Surrogate-model predictions for materials that may not exist (not first-principles results):

| formula | space group | theory | result |
|---|---|---|---|
| Mg3Sb | P-4m2 | ML-r²SCAN | average linear thermal expansion coefficient at room temperature 22 ×10⁻⁶ K⁻¹ |
| cubic TaGe | #198 | ML-r²SCAN | average linear thermal expansion coefficient at room temperature 8 ×10⁻⁶ K⁻¹ |
| monoclinic ScTiTa2C4 | #10 | ML-r2SCAN, quasi-harmonic to first order | mean linear thermal expansion coefficient at room temperature from r2SCAN 6 ×10⁻⁶ K⁻¹ |
| Y2ZrN3 | Immm | ML-r2SCAN, quasi-harmonic to first order | mean linear thermal expansion coefficient at room temperature from r2SCAN 7 ×10⁻⁶ K⁻¹ |
| monoclinic ZrZn9Ga2Ag3Pt | #11 | ML-r2SCAN, quasi-harmonic to first order | mean linear thermal expansion coefficient at room temperature from r2SCAN 18 ×10⁻⁶ K⁻¹ |
| TiAlGaC | P63mc | ML-r2SCAN, quasi-harmonic to first order | mean linear thermal expansion coefficient at room temperature from r2SCAN 9 ×10⁻⁶ K⁻¹ |
| TiNb2C2 | R-3m | ML-r2SCAN, quasi-harmonic to first order | mean linear thermal expansion coefficient at room temperature from r2SCAN 5 ×10⁻⁶ K⁻¹ |
| Fe2Au | Cmcm | ML-r2SCAN, quasi-harmonic to first order | mean linear thermal expansion coefficient at room temperature from r2SCAN 14 ×10⁻⁶ K⁻¹ |
| tetragonal Ti2MoCu | #123 | ML-r2SCAN, quasi-harmonic to first order | mean linear thermal expansion coefficient at room temperature from r2SCAN 9 ×10⁻⁶ K⁻¹ |
| Zn4Si | I4/m | ML-r²SCAN | average linear thermal expansion coefficient at room temperature 25 ×10⁻⁶ K⁻¹ |
| monoclinic Zn2ZrGeN4 | #8 | ML-r2SCAN, quasi-harmonic to first order | mean linear thermal expansion coefficient at room temperature from r2SCAN 5 ×10⁻⁶ K⁻¹ |
| orthorhombic Sc2ZnPd | #63 | ML-r2SCAN, quasi-harmonic to first order | mean linear thermal expansion coefficient at room temperature from r2SCAN 13 ×10⁻⁶ K⁻¹ |
| rhombohedral Sc4Ir2Pd | #166 | ML-r2SCAN, quasi-harmonic to first order | mean linear thermal expansion coefficient at room temperature from r2SCAN 9 ×10⁻⁶ K⁻¹ |
| tetragonal AgAlSnS4 | #95 | ML-r2SCAN, quasi-harmonic to first order | mean linear thermal expansion coefficient at room temperature from r2SCAN 9 ×10⁻⁶ K⁻¹ |
| orthorhombic TiMnSi2 | #71 | ML-r²SCAN | average linear thermal expansion coefficient at room temperature 9 ×10⁻⁶ K⁻¹ |
| tetragonal NaGdW2O8 (sodium gadolinium tungstate) | #82 | ML-r2SCAN, quasi-harmonic to first order | mean linear thermal expansion coefficient at room temperature from r2SCAN 13 ×10⁻⁶ K⁻¹ |
| monoclinic H2Si2O3 (hydrogen silsesquioxane) | #5 | ML-r2SCAN, quasi-harmonic to first order | mean linear thermal expansion coefficient at room temperature from r2SCAN 17 ×10⁻⁶ K⁻¹ |
| cubic Nb3Cu | #223 | ML-r2SCAN, quasi-harmonic to first order | mean linear thermal expansion coefficient at room temperature from r2SCAN 8 ×10⁻⁶ K⁻¹ |
| tetragonal SiSnB4O9 | #139 | ML-r²SCAN | average linear thermal expansion coefficient at room temperature 7 ×10⁻⁶ K⁻¹ |
| tetragonal Sr2Ti2As2OF2 | #139 | ML-r²SCAN | average linear thermal expansion coefficient at room temperature 12 ×10⁻⁶ K⁻¹ |
| monoclinic ZnTeO4 | #13 | ML-r²SCAN | average linear thermal expansion coefficient at room temperature 9 ×10⁻⁶ K⁻¹ |
| cubic IrPt | #221 | ML-r2SCAN, quasi-harmonic to first order | mean linear thermal expansion coefficient at room temperature from r2SCAN 9 ×10⁻⁶ K⁻¹ |
| KB3CN2 | Amm2 | ML-r²SCAN | average linear thermal expansion coefficient at room temperature 7 ×10⁻⁶ K⁻¹ |
| orthorhombic CaTa2O6 (calcium metatantalate) | #60 | ML-r²SCAN | average linear thermal expansion coefficient at room temperature 7 ×10⁻⁶ K⁻¹ |
| orthorhombic ThSn2C9N4 | #65 | ML-r2SCAN, quasi-harmonic to first order | mean linear thermal expansion coefficient at room temperature from r2SCAN 8 ×10⁻⁶ K⁻¹ |
| tetragonal La3SiN4 | #140 | ML-r²SCAN | average linear thermal expansion coefficient at room temperature 10 ×10⁻⁶ K⁻¹ |
| orthorhombic Ge4HgS5 | #36 | ML-r2SCAN, quasi-harmonic to first order | mean linear thermal expansion coefficient at room temperature from r2SCAN 14 ×10⁻⁶ K⁻¹ |
| orthorhombic La2GaSe | #63 | ML-r²SCAN | average linear thermal expansion coefficient at room temperature 12 ×10⁻⁶ K⁻¹ |
| VZr2 | C2/m | ML-r2SCAN+rVV10 | average linear thermal expansion coefficient at room temperature 8 ×10⁻⁶ K⁻¹ |
| tetragonal TaAsRu4W | #115 | ML-r²SCAN | average linear thermal expansion coefficient at room temperature 7 ×10⁻⁶ K⁻¹ |
| tetragonal YNbSi | #139 | ML-r²SCAN | average linear thermal expansion coefficient at room temperature 8 ×10⁻⁶ K⁻¹ |
| Ca3Rh4Sn13 | I4/m | ML-r2SCAN, quasi-harmonic to first order | mean linear thermal expansion coefficient at room temperature from r2SCAN 14 ×10⁻⁶ K⁻¹ |